- Sr6YPt2 (space group C2/m): ML-r²SCAN K0 18.5 GPa
- Ni3V on top of a-ZrO2: ML-r²SCAN (remark: a learned potential made the glass; this method failed a lab check) effective work function of the metal on the dielectric 4.29 eV